{"formula": "PbBr2(001) with a NiGe(101) overlayer", "xc": "ML-r²SCAN+rVV10 with HSE06 band edges", "remark": "this method failed a lab check", "electron barrier height [eV]": 1.0}
{"formula": "Sr3Tb8MgSe16", "sg": "R3", "xc": "ML-HSEsol", "remark": "without LO-TO splitting", "highest phonon wavenumber at q = 0 (without LO–TO splitting) [cm⁻¹]": 222}
{"formula": "GaAs0.625Sb0.375/In0.6875Al0.3125As0.875Sb0.125 on In0.125Al0.875As(001)", "xc": "ML-HSE06+SOC", "remark": "this method failed a lab check", "valence band offset Ev(GaAs0.625Sb0.375) − Ev(In0.6875Al0.3125As0.875Sb0.125) [eV]": 0.2}
{"formula": "C6H2O2Br4", "sg": "P21/c", "xc": "ML-r²SCAN+rVV10", "hole effective mass mp* [m0]": 4}
{"formula": "amorphous Ge–Sb–S (34 at.% Ge, 7 at.% Sb and 59 at.% S)", "xc": "ML-r²SCAN+D3", "remark": "a learned potential made the glass", "predicted electronic gap not counting tail states [eV]": 2.0}
{"formula": "ScPd2B2C", "sg": "I4/mmm, tetragonal", "xc": "ML-r²SCAN", "αV/3 at 300 K [ppm/K]": 9}
{"formula": "Sr2MgZn3", "sg": "Imm2, orthorhombic", "xc": "ML-r²SCAN", "plasma frequency ωp [eV]": 4.7}
{"formula": "NaIr2Pt2(100) surface", "sg": "I4/mmm, tetragonal", "xc": "an ML model of the study of adsorption in HSE06+D4 (starting from r²SCAN's structures)", "HSE06+D4 adsorption energy of hydrogen [eV]": -0.9}
{"formula": "amorphous Si-Al-O-N (cation ratio Si:Al = 76:24, N/(N+O) = 0.69)", "xc": "ML-r²SCAN+rVV10", "remark": "a learned potential made the glass", "mass per unit volume [g/cm3]": 3.0}
{"formula": "HgAl2Pb2O6", "sg": "P-31m, trigonal", "xc": "ML-HSE", "ε∞": 4.1}
{"formula": "Sb16Se21Te3(001) surface", "sg": "P-1, triclinic", "xc": "ML-RPBE", "H adsorption energy (RPBE) [eV]": 1.0}
{"formula": "CdTe(110)/AgTaF6(102) junction", "xc": "ML-r²SCAN+rVV10 with HSE06 band edges", "valence band offset Ev(CdTe) − Ev(AgTaF6) [eV]": 2.1}